{"formula": "Cu6FGe2N", "sg": "Fm-3m", "xc": "ML-r2SCAN+rVV10", "R at λ = 650 nm [%]": 53}
{"formula": "RuSn2Sr", "sg": "P4/nmm", "xc": "ML-r²SCAN", "volume-specific absorption cross-section σ_abs/V of a small sphere in H₂O (700–1350 nm) [μm²/μm³]": 4.7}
{"formula": "AgS2Tm", "sg": "P-42_1m", "xc": "ML-r2SCAN+rVV10 and r2SCAN", "maximum piezoelectric energy-harvesting figure of merit (FOM) [GPa]": 0.8}
{"formula": "P2Rb4Se6", "sg": "C2/m", "xc": "ML-r²SCAN", "widest gap in the phonon density of states [cm-1]": 148}
{"formula": "Sn3Ti12Zn", "sg": "Pmmm", "xc": "ML-r²SCAN", "DFT+SOC formation energy [eV per atom]": -0.3}
{"formula": "Mg3ZrRh2", "sg": "Amm2", "xc": "ML-r²SCAN", "predicted E_g (with SOC) [eV]": 0.0}
{"formula": "Co2HfIn", "sg": "P4/mmm", "xc": "ML-r²SCAN", "ε_1 at 633 nm": 11}
{"formula": "F8NiO2V2", "sg": "P-1", "xc": "ML-r2SCAN+rVV10", "Debye temperature θ_D from the average phonon frequency [K]": 665}
{"formula": "BaYAu", "sg": "P4/nmm", "xc": "ML-r²SCAN", "wavelength at the reflectance minimum [nm]": 484}
{"formula": "GeTi7", "sg": "Pm-3", "xc": "ML-r²SCAN", "imaginary part of the interband dielectric function at 1 eV": 47}
{"formula": "ordered AlAs0.5P0.5", "sg": "P-4m2", "case": "interstitial nitrogen", "xc": "ML-r2SCAN, against HSE06's band edges", "depth ΔE of the deepest defect level from the closer of E_c and E_v [eV]": 0.7}
{"formula": "Ca6MnIr3F26", "sg": "Imma", "xc": "ML-r2SCAN+U+rVV10", "F_vib including zero-point energy at 600 K [meV per atom]": -89}